Estimates, from a fitted model

For each compound: ML-estimated band gap [electron volts]; ML-estimated point of fusion [kelvin]; ML-estimated formation enthalpy [eV/atom]; ML-estimated volume per atom [Å³]
Tl3.25Cs0.75O3 (P21/m, No. 11), 1.68 860 -0.85 22.4
GaAs0.88In0.12, 1.10 1100 -0.35 23.0
Cs3BeCl5, 7.47 790 -2.19 33.1
LaFe0.15Mn0.85O3, 1.15 2000 -2.94 12.11
Ba4WBr2N4, 2.68 1400 -1.47 25.2
KSbCO, 2.30 810 -0.74 23.7
Cd3As1.7P0.3, 0.12 1000 -0.15 24.8
Cs3YTe3 (P21/c, No. 14), 2.59 1100 -1.42 47.5
Dy2.85GaSe6Sm0.15 (P21/m, No. 11), 1.87 1500 -1.75 25.1
Zn0.05In0.95N, 1.03 1600 -0.10 15.19
Na3Sb0.8As0.2Se4, 2.01 830 -0.82 26.1
PtSO, 1.20 1100 -0.50 15.72
Cu1.435Ag0.615Mn0.98Sn0.99Se4, 1.16 1000 -0.44 24.4
Li4SbBO6 (C2/c, No. 15), 4.86 1400 -2.30 9.30
Zn0.5916Mg0.3944Te0.755Sb0.259, 1.80 1300 -0.63 29.5
Ag2As2S6 (Immm, No. 71), 2.01 660 -0.13 21.6
KCu2AsS3, 2.07 810 -0.55 21.9
BiSbTe4Se11, 0.96 690 -0.09 28.5
HoAgSe2, 1.80 1400 -1.36 24.7
K3Sc2As3S9, 2.08 1000 -1.17 24.9
KCsAs2S6, 2.40 690 -0.63 28.1
CsPbBr0.5Cl2.5, 2.84 810 -1.63 35.3
In0.9Ga0.16As0.1P0.84, 1.37 1200 -0.35 25.0
SnH9Ga4F3, 4.73 330 -0.61 14.01
VI5O, 0.89 520 -0.61 34.5
Cu2BiP2S7, 1.62 910 -0.36 21.4
RbRe6S8Br3, 1.79 1000 -0.70 24.0
Ba2.97Sr0.03Ga2Ge4O14 (P321, No. 150), 4.57 1600 -2.47 14.70
Pb0.384Ba0.016Ca0.3Sr0.3MoO4, 3.51 1500 -2.31 14.26
Ba0.453Hg1.359H2.618Br, 3.39 490 -0.45 19.38
Ge11WPb2O24, 3.88 1300 -1.81 13.32
CsYbO2, 4.24 2000 -2.93 18.15